Estimates, from a fitted model

For each compound: ML-estimated band gap [eV]; ML-estimated Young's modulus [GPa]; ML-estimated shear modulus G [GPa]; ML-estimated thermal conductivity k [W/(m K)]
lutetium copper telluride (LuCuTe2), 0.9, 62, 24.0, 1.59
cobalt copper palladium sulfide (CoCu0.8Pd0.2S2), 0.48, 100, 39.9, 4.98
EuCsN4O12, 3.2, 27, 10.4, 1.85
P4bm P3As2O9, 5.0, 42, 17.2, 2.84
potassium cerium oxide (KCeO2), 3.0, 110, 42.2, 3.00
barium yttrium copper sulfide (BaYCuS3), 2.4, 80, 31.9, 1.41
potassium titanium copper sulfide (K2TiCuS4), 2.1, 33, 12.8, 1.35
cesium tantalum copper selenide (Cs2TaCuSe4), 2.4, 21, 8.1, 0.76
CuBi(PS3)2, 1.5, 44, 18.0, 1.17
praseodymium calcium aluminum oxide (Pr2CaAl2O7), 5.4, 260, 107, 3.46
Sn0.2Ge0.8Se, 1.0, 41, 16.6, 0.80
cesium rubidium chloride (Cs0.96Rb0.04Cl), 8.1, 23, 9.3, 0.77
magnesium bismuth sulfide (Mg2Bi2S7), 1.4, 56, 22.2, 1.00
Tb3CI5, 0.8, 33, 12.8, 0.93
Tb6Mn6GeB4O28, 2.3, 170, 66, 2.83
Pmmn VIO, 1.8, 57, 22.4, 3.90